Learned estimates of DFT results for possibly hypothetical materials (not calculations)

Calculations on an Ag (001) coating on Mo2N (100) (anti-anatase type) with ML-r2SCAN+rVV10 (remark: this method failed a lab check) yield a work of separation of 2.3 J/m². Calculations on the (10-12) surface of SrAuSb (space group P63/mmc) with ML-r2SCAN+rVV10 yield a work function of 3.5 eV. Calculations on Zr2Pt3O10 (space group C2/m, No. 12) with ML-HSE06, on the structure from B3LYP yield an electronic permittivity in HSE06 of 5.8. With ML-r2SCAN+rVV10, we obtain for the (311) face of RuCuSb6 (space group C2/m, No. 12) a surface energy of 0.9 J/m2. Calculations on SiLaPbOx glass (Si:La:Pb = 48:45:7) with ML-r2SCAN with HSE06's shift (remark: a learned potential made the glass; this method failed a lab check) yield an estimated Tauc gap of 5.2 eV. Calculations on Mn3W on amorphous ZrO2 with ML-r2SCAN (remark: a learned potential made the glass) yield a unrelaxed work of separation of 3.0 J/m². Calculations on the (110) surface of SrCu3O4 (space group Pm-3n) (from the bulk band edges) with ML-HSE06 yield an ionization energy of 6.2 eV. With ML-r2SCAN+rVV10 with HSE06 band edges, we obtain for the rhombohedral CrBr3 (0001)/rhombohedral KDyS2 (10-11) heterojunction (remark: 4f levels left out) a valence offset (film less substrate) of -1.7 eV. With ML-r2SCAN, we obtain for the interface between crystalline TaHfN2 and HfO2 (remark: a learned potential made the glass; this method failed a lab check) an effective work function of 4.3 eV. With ML-r2SCAN+rVV10 with HSE06 band edges, we obtain for F replacing Se (F_Se) in K3NbSe4 (space group Pnma, No. 62) (remark: further charges may be stable) a transition level above valence band (+1/0) of 1.8 eV. With ML-r2SCAN+rVV10, we obtain for Ga2Se5 (2L) (remark: this method failed a lab check) a work of separation of 0.28 J/m². With ML-r2SCAN with HSE06 band edges, we obtain for Ti2Ga3 on Si (100), with interfacial Au (remark: this method failed a lab check) an electron barrier of 0.4 eV. Calculations on BaZr6O13 (space group P-1, No. 2) with ML-r2SCAN yield a mean linear thermal expansion at 300 K of 7 ppm/K. Calculations on Br on S's site in GaS (space group P-6m2) with ML-HSE06 (remark: further charges may be stable) yield a transition level above valence band (+1/0) of 1.8 eV. With ML-r2SCAN, we obtain for Sr2ScTi3Al3Pt10 (space group P-4m2, No. 115) an estimated band gap of 0.0 eV. Calculations on ScIr on ZnTe(110) with ML-r2SCAN yield an interface energy of 0.5 J/m².